{"formula": "trigonal BiGeTaO₆", "sg": "P312", "xc": "ML-r2SCAN meta-GGA", "bulk modulus [GPa]": 160}
{"formula": "Be2AlO2N", "sg": "Cmc21", "xc": "ML-r2SCAN meta-GGA", "bulk modulus [GPa]": 212}
{"formula": "Hf2Au2N", "sg": "P-3m1", "xc": "ML-r²SCAN+U", "bulk modulus [GPa]": 166}
{"formula": "trigonal BaLa₂MgSe₅", "sg": "P3̄", "xc": "ML-r²SCAN+rVV10", "bulk modulus [GPa]": 54}
{"formula": "tetragonal AgHg₂BS₄", "sg": "I4̄", "xc": "ML-r2SCAN meta-GGA", "bulk modulus [GPa]": 71}
{"formula": "tetragonal Cu₃Se₂", "sg": "P4̄2₁m", "xc": "ML-r2SCAN meta-GGA", "bulk modulus [GPa]": 81}
{"formula": "NiGe(PO4)2", "sg": "P21/m", "xc": "ML-r²SCAN+U", "bulk modulus [GPa]": 77}
{"formula": "triclinic La₃Cu₄Si₄", "sg": "P1̄", "xc": "ML-r2SCAN meta-GGA", "bulk modulus [GPa]": 92}
{"formula": "monoclinic Ta₂Sn₃Ge₂N", "sg": "Cm", "xc": "ML-r²SCAN+rVV10", "bulk modulus [GPa]": 103}
{"formula": "tetragonal FrAmCl₃", "sg": "I4/mcm", "xc": "ML-r²SCAN+rVV10", "bulk modulus [GPa]": 25}
{"formula": "hexagonal Hf₉V₇S₃", "sg": "P6̄2m", "xc": "ML-DFT (PBEsol)", "bulk modulus [GPa]": 147}
{"formula": "orthorhombic HfNbSn", "sg": "Cmce", "xc": "ML-r2SCAN meta-GGA", "bulk modulus [GPa]": 133}
{"formula": "CaRuGaSi2", "sg": "I-4m2", "xc": "ML-r2SCAN meta-GGA", "bulk modulus [GPa]": 113}
{"formula": "tetragonal CaCrCoP₂", "sg": "I4̄m2", "xc": "ML-r2SCAN meta-GGA", "bulk modulus [GPa]": 78}
{"formula": "orthorhombic Sr₃ScInSb₄", "sg": "Pmn2₁", "xc": "ML-r2SCAN meta-GGA", "bulk modulus [GPa]": 35}
{"formula": "tetragonal TiNi₃Pt₄", "sg": "I4/mmm", "xc": "ML-r2SCAN meta-GGA", "bulk modulus [GPa]": 232}
{"formula": "tetragonal Nb₂FeAl₄Ge₂", "sg": "I4/mmm", "xc": "ML-r2SCAN meta-GGA", "bulk modulus [GPa]": 138}
{"formula": "triclinic Hf₇Ta₈ReC₁₆", "sg": "P1̄", "xc": "ML-DFT (PBEsol)", "bulk modulus [GPa]": 304}
{"formula": "orthorhombic Sr₃LaGa₃Ni", "sg": "Immm", "xc": "ML-r²SCAN+rVV10", "bulk modulus [GPa]": 36}
{"formula": "monoclinic PdPtGe₂", "sg": "P2₁/m", "xc": "ML-r2SCAN meta-GGA", "bulk modulus [GPa]": 150}
{"formula": "orthorhombic SrGaGe₂", "sg": "Pnma", "xc": "ML-r2SCAN meta-GGA", "bulk modulus [GPa]": 51}
{"formula": "orthorhombic Ti₅In", "sg": "Cmmm", "xc": "ML-r2SCAN meta-GGA", "bulk modulus [GPa]": 104}
{"formula": "Na3Ba2USe6", "sg": "C2/m", "xc": "ML-r²SCAN+rVV10", "bulk modulus [GPa]": 33}
{"formula": "orthorhombic In₃Pt₅Ni", "sg": "Imm2", "xc": "ML-r2SCAN meta-GGA", "bulk modulus [GPa]": 174}